Estimated by a model fitted to DFT

cubic Si (110) covered by tetragonal BiOF (001) / ML-predicted r²SCAN+rVV10 / work of interfacial separation 0.95 J m-2
P-3m1 PtS2(0001) on Pm-3m BaZrO3(100) / ML-predicted r²SCAN+rVV10 / work of interfacial separation 0.52 J m-2
tetragonal CoPt (100) covered by hexagonal Tc (10-10) / ML-predicted r²SCAN+rVV10 / work of interfacial separation 4.94 J m-2
Cmcm TiSi2(001) on P-3m1 Ag2F(10-10) / ML-predicted r²SCAN+rVV10 / work of interfacial separation 2.21 J m-2
tetragonal MgF2 (100) covered by CsCl-type TbMg (110) / ML-predicted r²SCAN+rVV10 (remark: this method failed a lab check: work of separation) / work of interfacial separation 0.98 J m-2
Pm-3m LaPb3(111) on Pnma SrY2O4(100) / ML-predicted r²SCAN+rVV10 (remark: this method failed a lab check: work of separation) / work of interfacial separation 0.76 J m-2
Td-TaIrTe4 (001) covered by hexagonal NdGa2 (0001) / ML-predicted r²SCAN+rVV10 / work of interfacial separation 1.52 J m-2
Pm-3m YAg(110) on Cmcm TaB(010) / ML-predicted r²SCAN+rVV10 / work of interfacial separation 3.37 J m-2
La(001) on MoO2(100) (tugarinovite structure) / ML-predicted r²SCAN+rVV10 (remark: this method has passed no lab check, and failed one on pairs that react) / work of separation (WoS) 2.86 J m-2
cubic Laves phase MgCu2 (111) covered by fcc Cu (100) / ML-predicted r²SCAN+rVV10 / work of interfacial separation 3.24 J m-2
L12 ThRh3 (110) covered by monoclinic Nb6C5 (021) / ML-predicted r²SCAN+rVV10 / work of interfacial separation 4.22 J m-2
rock salt-structured NbN (001) with a W (110) overlayer / ML-predicted r²SCAN+rVV10 (remark: this method has passed no lab check, and failed one on pairs that react) / work of separation (WoS) 3.45 J m-2